# Properties predicted by machine learning for possibly hypothetical materials

amorphous SiO2/HfO2 with a mixed-oxide dipole layer (75% Tb, 25% V) was studied in ML-r2SCAN meta-GGA (remark: a learned potential made the glass; this method failed a lab check; the HfO2 is largely crystalline), where its V_th shift equals -0.314 V.
amorphous SiO2/HfO2 with a mixed-oxide dipole layer (75% Mg, 25% Be) was studied in ML-r2SCAN meta-GGA (remark: a learned potential made the glass; this method failed a lab check; the HfO2 is largely crystalline), where its V_th shift equals -0.259 V.
Within ML-r2SCAN meta-GGA, amorphous SiO2/HfO2 with a mixed-oxide dipole layer (75% Pb, 25% Ba) (remark: a learned potential made the glass; this method failed a lab check; the HfO2 is largely crystalline) is found to have a V_th shift of -1.106 V.
amorphous SiO2/HfO2 with an oxide layer of 75% Ta and 25% U was studied in ML-r2SCAN meta-GGA (remark: a learned potential made the glass; this method failed a lab check; the HfO2 is largely crystalline), where its V_th shift equals -0.274 V.
amorphous SiO2/HfO2 with an oxide layer of 50% Sm and 50% V was studied in ML-r2SCAN meta-GGA (remark: a learned potential made the glass; this method failed a lab check; the HfO2 is largely crystalline), where its V_th shift equals -0.288 V.
amorphous SiO2/HfO2 with a mixed-oxide dipole layer (75% Sn, 25% Li) was studied in ML-r2SCAN meta-GGA (remark: a learned potential made the glass; this method failed a lab check; the HfO2 is largely crystalline), where its V_th shift equals -0.269 V.
amorphous SiO2/HfO2 with a mixed-oxide dipole layer (75% Cs, 25% La) was studied in ML-r2SCAN meta-GGA (remark: a learned potential made the glass; this method failed a lab check; the HfO2 is largely crystalline), where its V_th shift equals -1.866 V.
amorphous SiO2/HfO2 with an oxide layer of 50% B and 50% Nb was studied in ML-r2SCAN meta-GGA (remark: a learned potential made the glass; this method failed a lab check; the HfO2 is largely crystalline), where its V_th shift equals -0.192 V.
amorphous SiO2/HfO2 with an oxide layer of 50% Ho and 50% Sc was studied in ML-r2SCAN meta-GGA (remark: a learned potential made the glass; this method failed a lab check; the HfO2 is largely crystalline), where its V_th shift equals -0.247 V.
amorphous SiO2/HfO2 with a mixed-oxide dipole layer (75% Ce, 25% Ti) was studied in ML-r2SCAN meta-GGA (remark: a learned potential made the glass; this method failed a lab check; the HfO2 is largely crystalline), where its V_th shift equals -0.449 V.
an amorphous SiO2–HfO2 dielectric stack whose Pr–Sc–O interlayer contains 10.9×10¹⁴ cations per square centimetre (50% Pr and 50% Sc) was studied in ML-r2SCAN meta-GGA (remark: a learned potential made the glass; this method failed a lab check; the HfO2 is largely crystalline), where its V_th shift equals -0.401 V.
Within ML-r2SCAN meta-GGA, amorphous SiO2/HfO2 with a mixed-oxide dipole layer (75% U, 25% W) (remark: a learned potential made the glass; this method failed a lab check; the HfO2 is largely crystalline) is found to have a V_th shift of -0.257 V.